Properties predicted by machine learning for possibly hypothetical materials (not simulated directly)

formula, space group, system, functional, remark, result
a-S59As20Al15Ge6, -, -, ML-r2SCAN+rVV10, a learned potential made the glass, mass density 2.86 g/cm^3
Cd(0001)–1L SnS interface, -, -, ML-r2SCAN+rVV10 with HSE06 band edges, this method failed a lab check, n-type Schottky barrier 0.73 eV
K2SnS (potassium tin sulfide), "R-3m, No. 166", -, ML-DFT (r2SCAN), -, compression modulus 17.6 GPa
Ba3MgSi2O8, "P-4, No. 81", "O-site Cl (Cl_{O}), optimal growth conditions for forming the defect", ML-r2SCAN with HSE06 band edges, further charges may be stable, defect formation enthalpy with the Fermi energy at midgap 1.62 eV
Ho5S7 (holmium sulfide), "C2/m, No. 12", -, ML-DFT (r2SCAN), -, compression modulus 85 GPa
Gd2CoZnAs2O2, "P-4m2, No. 115", -, "ML-HSE06 with spin-orbit coupling where it matters, over all directions", -, conduction-band effective mass 0.87 m_e
Zr2Cu3 intermetallic, "P4/nmm, No. 129", (001) face, ML-DFT (r2SCAN), -, electron work function 4.63 eV
WCo, Pmma, -, "ML-r2SCAN, quasi-harmonic to first order", -, average linear CTE at 300 K (r2SCAN) 7.0 10⁻⁶/K